To the reader: each result here is what a machine-learned model estimates the named functional would give, not a calculation or measurement. Some random noise has been added.

For a system consisting of S at an interstitial site in the interfacial region of amorphous ScTaO₄/SiGe (001) (remark: an idealized interface; a learned potential made the glass), the ML-r2SCAN meta-GGA bulk-to-interface transfer energy (dopant energy at the best interface site minus that in the semiconductor) is -2.2 eV.
With exchange and correlation described by ML-r2SCAN meta-GGA, the segregation energy per atom (most stable interface position minus a position inside the semiconductor) for Be at a site normally held by Ge at the junction of SrSi and Ge (001) (remark: an idealized interface) is -1.0 eV.
The entry for one B atom in place of a host Si atom at the junction of Y₅Ge₃ and Si (111) (remark: an idealized interface) records the ML-r2SCAN meta-GGA interface segregation energy (lowest-energy interface site minus semiconductor bulk site) as -0.9 eV.
If ML-r2SCAN meta-GGA is used for an interface between Sc₃Si₅ and SiGe (001) containing Sn on the Si sublattice (remark: an idealized interface), the resulting segregation energy (final minus initial energy as the dopant leaves the semiconductor interior for the best interface site) is -0.3 eV.
Turning to the H_i defect at the plane of contact between amorphous Mg₀.₈Al₀.₂O₁.₁ and Si (001) (remark: an idealized interface; a learned potential made the glass), the ML-r2SCAN meta-GGA interfacial dopant segregation energy amounts to -1.0 eV.
Our ML-r2SCAN meta-GGA estimate of the segregation energy (minimum dopant energy over interface sites minus its energy within the semiconductor) for the Hf₃Si₂/Si (001) heterointerface hosting an interstitial Zr atom (remark: an idealized interface) is about -2.72 eV.
As for the CoSi/Si (110) heterointerface hosting a substitutional Sn atom (remark: an idealized interface), the interface segregation energy (lowest-energy interface site minus semiconductor bulk site) with ML-r2SCAN meta-GGA comes out at -0.6 eV.
What does ML-r2SCAN meta-GGA give for the best-site segregation energy of the Al_i defect placed at the ZrSi₂ (C49)-on-SiGe (001) interface (remark: an idealized interface)? -2.1 eV.
At the ML-r2SCAN meta-GGA level, the segregation energy per dopant atom for a single Cl interstitial in the interfacial region of IrGa/Si (110) (remark: an idealized interface) is -3.5 eV.
Note on Ag at an interstitial site at the interface of amorphous Al₂O₃ on Si₃Ge (001) (remark: an idealized interface; a learned potential made the glass): segregation energy (energy change on moving the dopant from inside the semiconductor to its most stable interface site) with ML-r2SCAN meta-GGA is -2.10 eV.
Evaluating the interfacial segregation energy (energy at the preferred interface site, taking the semiconductor interior as zero) for substitutional Te on the Si site at the boundary between Si (110) and a film of Ti₂AlN (remark: an idealized interface) with ML-r2SCAN meta-GGA gives about -1.66 eV.
The predicted segregation energy (negative when the best interface site is more stable than a site inside the semiconductor) for an interstitial H atom at the boundary between Si (001) and a film of RhGe (remark: an idealized interface), using ML-r2SCAN meta-GGA, is about -1.1 eV.
